formula & symmetry & functional & bulk modulus [GPa] \\
\hline
Rh3Pd2B2 & #12 & ML-r2SCAN & 222 \\